Machine-learning estimates, not calculations

surrogate r2SCAN+rVV10 gives a hexagonal Cr2AlC (0001)/cubic BaZrO3 (110) stack (remark: this method failed a lab check: work of separation) a separation work of 1.95 J m⁻². surrogate r2SCAN+rVV10 predicts that a C40 TaGe2 (0001)/tetragonal FePt (001) stack has a separation work of 4.52 J m⁻². surrogate r2SCAN+rVV10 gives a hexagonal Pd2Ge (10-10)/trigonal HfTe2 (0001) stack a separation work of 0.97 J m⁻². surrogate r2SCAN+rVV10 gives a tetragonal ZnSnAs2 (100)/cubic AlAs (110) stack a separation work of 1.07 J m⁻².